Machine-learning estimates, not calculations

{"formula": "hexagonal Y5Ge3 (10-10) on top of cubic Cu (110)", "xc": "surrogate r2SCAN+rVV10", "ideal work of separation (W_sep) [J/m2]": 3.02}
{"formula": "hexagonal YB2 (10-11) on top of cubic NaF (100)", "xc": "surrogate r2SCAN+rVV10", "remark": "this method failed a lab check: work of separation", "ideal work of separation (W_sep) [J/m2]": 0.72}
{"formula": "Fm-3m TaN(100) on Cmcm CaTi2O4(021)", "xc": "surrogate r2SCAN+rVV10", "ideal work of separation (W_sep) [J/m2]": 3.02}
{"formula": "tetragonal K2MgH4 (001) on top of cubic MgO (100)", "xc": "surrogate r2SCAN+rVV10", "ideal work of separation (W_sep) [J/m2]": 0.37}
{"formula": "cubic Rh2P (111) on top of cubic YN (100)", "xc": "surrogate r2SCAN+rVV10", "remark": "this method failed a lab check: work of separation", "ideal work of separation (W_sep) [J/m2]": 1.94}
{"formula": "hexagonal Pd2Ge (10-10) on top of cubic Au (110)", "xc": "surrogate r2SCAN+rVV10", "ideal work of separation (W_sep) [J/m2]": 2.47}
{"formula": "cubic Sc3InN (111) on top of cubic Ag (111)", "xc": "surrogate r2SCAN+rVV10", "ideal work of separation (W_sep) [J/m2]": 2.43}
{"formula": "Cmmm Ta5B6(111) on Fm-3m ThP(100)", "xc": "surrogate r2SCAN+rVV10", "ideal work of separation (W_sep) [J/m2]": 2.55}
{"formula": "cubic SrO (100) on top of cubic AgBr (100)", "xc": "surrogate r2SCAN+rVV10", "ideal work of separation (W_sep) [J/m2]": 0.62}
{"formula": "Fddd TiGe2(010) on Pmmn Cu3Al(021)", "xc": "surrogate r2SCAN+rVV10", "ideal work of separation (W_sep) [J/m2]": 2.33}
{"formula": "tetragonal WSi2 (110) on top of tetragonal K2PtCl4 (100)", "xc": "surrogate r2SCAN+rVV10", "remark": "this method failed a lab check: work of separation", "ideal work of separation (W_sep) [J/m2]": 0.45}
{"formula": "trigonal Ta2C (10-10) on top of orthorhombic SrCaSi (101)", "xc": "surrogate r2SCAN+rVV10", "remark": "this method failed a lab check: work of separation", "ideal work of separation (W_sep) [J/m2]": 2.55}
{"formula": "orthorhombic Pd3Te2 (010) on top of cubic LaPt2 (100)", "xc": "surrogate r2SCAN+rVV10", "ideal work of separation (W_sep) [J/m2]": 3.09}
{"formula": "P-3m1 ZrTe2(0001) on I41md NbAs(103)", "xc": "surrogate r2SCAN+rVV10", "ideal work of separation (W_sep) [J/m2]": 0.53}
{"formula": "cubic V3Si (100) on top of cubic ZrRu (100)", "xc": "surrogate r2SCAN+rVV10", "ideal work of separation (W_sep) [J/m2]": 5.46}
{"formula": "Co (0001)/NbC (001)", "xc": "surrogate r2SCAN+rVV10", "remark": "this method has passed no lab check, and failed one on pairs that react", "separation work [J/m2]": 3.11}
{"formula": "orthorhombic V3B4 (001) on top of monoclinic MgGeO3 (110)", "xc": "surrogate r2SCAN+rVV10", "remark": "this method failed a lab check: work of separation", "ideal work of separation (W_sep) [J/m2]": 1.87}
{"formula": "tetragonal ZrO2 (100) on top of orthorhombic Na3AgO2 (001)", "xc": "surrogate r2SCAN+rVV10", "ideal work of separation (W_sep) [J/m2]": 1.13}
{"formula": "orthorhombic CaCl2 (010) on top of monoclinic Al2Ge2O7 (11-1)", "xc": "surrogate r2SCAN+rVV10", "ideal work of separation (W_sep) [J/m2]": 0.57}
{"formula": "cubic Nb3Pt (110) on top of cubic NbFeSb (110)", "xc": "surrogate r2SCAN+rVV10", "remark": "this method failed a lab check: work of separation", "ideal work of separation (W_sep) [J/m2]": 3.68}
{"formula": "cubic MgPd (110) on top of W (111) (Im-3m)", "xc": "surrogate r2SCAN+rVV10", "ideal work of separation (W_sep) [J/m2]": 3.15}
{"formula": "orthorhombic V2C (110) on top of tetragonal MoO2 (100)", "xc": "surrogate r2SCAN+rVV10", "ideal work of separation (W_sep) [J/m2]": 3.96}
{"formula": "orthorhombic PtO2 (110) on top of tetragonal FeGa3 (001)", "xc": "surrogate r2SCAN+rVV10", "ideal work of separation (W_sep) [J/m2]": 3.02}
{"formula": "rhombohedral Ni3C (01-12) on top of orthorhombic RuP2 (010)", "xc": "surrogate r2SCAN+rVV10", "remark": "this method failed a lab check: work of separation", "ideal work of separation (W_sep) [J/m2]": 3.45}
{"formula": "cubic NbN (100) on top of cubic NbO (110)", "xc": "surrogate r2SCAN+rVV10", "ideal work of separation (W_sep) [J/m2]": 1.79}
{"formula": "cubic NaCl (100) on top of orthorhombic RbO (001)", "xc": "surrogate r2SCAN+rVV10", "ideal work of separation (W_sep) [J/m2]": 0.17}
{"formula": "monoclinic TaAs2 (20-1) on top of cubic Ge (111)", "xc": "surrogate r2SCAN+rVV10", "remark": "this method failed a lab check: work of separation", "ideal work of separation (W_sep) [J/m2]": 1.73}
{"formula": "Pb (001)/WO3 (−101)", "xc": "surrogate r2SCAN+rVV10", "remark": "this method failed a lab check: a work of adhesion's change between two substrates", "separation work [J/m2]": 0.61}
{"formula": "cubic LaSn3 (100) on top of tetragonal Cu2ZnSnS4 (100)", "xc": "surrogate r2SCAN+rVV10", "remark": "this method failed a lab check: work of separation", "ideal work of separation (W_sep) [J/m2]": 1.49}
{"formula": "Fe (110)/ReB2 (11−20)", "xc": "surrogate r2SCAN+rVV10", "remark": "this method has passed no lab check, and failed one on pairs that react", "separation work [J/m2]": 4.84}
{"formula": "cubic Cr3Si (100) on top of orthorhombic Nb2C (100)", "xc": "surrogate r2SCAN+rVV10", "ideal work of separation (W_sep) [J/m2]": 4.77}
{"formula": "rhombohedral PtCoO2 (0001) on top of trigonal AlPO4 (10-10)", "xc": "surrogate r2SCAN+rVV10", "remark": "this method failed a lab check: work of separation", "ideal work of separation (W_sep) [J/m2]": 1.68}